Approximate values from a learned model for materials that may not exist (not first-principles results):

According to ML-r²SCAN+rVV10, ML TiS3 on a Cu(111) electrode has a Wad (unrelaxed) of 1.35 J m-2. According to ML-r²SCAN, Fe in Pd at 600 K has a free energy of grain boundary segregation of -0.08 eV. According to ML-r²SCAN+rVV10, the (120) RhTe5 surface (#65) has a WF of 4.75 eV. According to ML-r²SCAN, Nb0.57Al0.23B0.2Ox glass (remark: a learned potential made the glass) has a dielectric constant κ (static) of 13.8.